Output of a DFT surrogate for materials that may not exist (not calculations).

* Sr4PdCu5 [No. 123]: ML-r²SCAN light transmittance τ_v of a 10 nm layer 40 %
* Ca2Rh3AuSn4 [No. 115]: ML-r²SCAN light transmittance τ_v of a 10 nm layer 43 %
* W3In2 [Fdd2]: ML-r²SCAN light transmittance τ_v of a 10 nm layer 18 %
* MgPdAu6 [P-6m2]: ML-r²SCAN light transmittance τ_v of a 10 nm layer 36 %
* ZrScNi2Pt2 [No. 181]: ML-r²SCAN light transmittance τ_v of a 10 nm layer 19 %
* Hf2MoTe2 [No. 139]: ML-r²SCAN light transmittance τ_v of a 10 nm layer 31 %
* CaAu3Sn [No. 23]: ML-r²SCAN light transmittance τ_v of a 10 nm layer 27 %
* InTiSe2 [No. 12]: ML-r²SCAN light transmittance τ_v of a 10 nm layer 43 %
* Dy2CuAg [Fm-3m]: ML-r²SCAN light transmittance τ_v of a 10 nm layer 53 %
* PtCu2Ca2Bi2 [No. 2]: ML-r²SCAN+rVV10 light transmittance τ_v of a 10 nm layer 24 %
* TaMo3B2C2 [No. 38]: ML-r²SCAN light transmittance τ_v of a 10 nm layer 17 %
* La3In2Al [P-3m1]: ML-r²SCAN light transmittance τ_v of a 10 nm layer 20 %
* Ba2Pt2Ga3Si [Cm]: ML-r²SCAN light transmittance τ_v of a 10 nm layer 40 %
* YCo2GeSi [No. 107]: ML-r²SCAN light transmittance τ_v of a 10 nm layer 37 %
* Ca3La3Sc2V4In3 [No. 5]: ML-r²SCAN light transmittance τ_v of a 10 nm layer 25 %
* WNiCu2 [Pmm2]: ML-r²SCAN light transmittance τ_v of a 10 nm layer 19 %